Crystal	Method	Remark	Static relative permittivity
amorphous Si49Hf41Ti10 oxide	ML-DFT-r2SCAN	a learned potential made the glass	9.3
a-Si$_{0.47}$Ba$_{0.37}$B$_{0.16}$O$_x$	ML-DFT-r2SCAN	a learned potential made the glass	8.8
amorphous Pb44Ca30Al26 oxide	ML-DFT-r2SCAN	a learned potential made the glass	15.0
a-Ti$_{0.31}$W$_{0.27}$Nb$_{0.26}$Ga$_{0.16}$O$_x$	ML-DFT-r2SCAN	a learned potential made the glass	16.0